AgNbO3–YInO3 heterointerface grown on GdScO3(001) by an ML model of a dielectric-dependent hybrid + spin-orbit coupling (remark: this method failed a lab check) -> band offset CBM(YInO3) − CBM(AgNbO3) 2.0 eV
Gd3O4Cl (Cmcm), (111) surface by ML-r²SCAN -> surface energy per unit area 0.8 J m-2
BeSiN2 (P41212, #92), Si antisite on the N site, in the growth regime where the defect forms most readily by ML-r2SCAN with HSE06 band edges (remark: further charges may be stable) -> formation energy with the Fermi level at midgap 6.4 eV
Rb4KLiFe2F12 (R-3m, #166), neutral K-site vacancy, K-rich chemical potentials by ML-r2SCAN+U -> defect formation energy 6.2 eV
Li2LaYSe4 (131) (P2/m, #10), from the bulk band edges by ML-HSE06 -> valence band maximum below the vacuum level 5.5 eV
a-SiTeS (atomic ratio Si:Te:S = 9:31:60) by ML-r2SCAN+rVV10 (remark: a learned potential made the glass) -> Young's modulus (Y) 15 GPa
WN(0001) (P-6m2)/RuSb2(101) (Pnnm) by ML-r2SCAN+rVV10 with HSE06 band edges (remark: this method failed a lab check) -> n-type Schottky barrier 0.2 eV
P4/nmm LaOF(100) on Fm-3m K2S(110), fit 2 by ML-r2SCAN+rVV10 (remark: this method failed a lab check) -> work of separation per unit area 0.8 J m-2
Mg2SbN3 (Cmc21, #36), Li dopant on a Mg site by ML-r2SCAN with HSE06 band edges (remark: further charges may be stable) -> (1-/0) acceptor level above the valence band 1.1 eV
AlAs (F-43m, #216), Al-site vacancy, in the growth regime where the defect forms most readily by ML-r2SCAN with HSE06 band edges (remark: further charges may be stable) -> formation energy with the Fermi level at midgap 2.8 eV
SrNiGe (P21/c, #14) by ML-r²SCAN -> ωp 2.2 eV
a-Si19.9Ta7.6Mg6.9O65.6 by ML-HSE06 (remark: a learned potential made the glass) -> estimated band gap (tail states included) 5.1 eV